1. (SiO$_2$)$_{0.658}$(Na$_2$O)$_{0.168}$(P$_2$O$_5$)$_{0.123}$(BaO)$_{0.052}$ glass: ML-r2SCAN+rVV10 (remark: a learned potential made the glass) Young's modulus 46.4 GPa
2. tetragonal AlTiTaN$_4$ (P4$_1$22): ML-r2SCANh electronic permittivity 8.9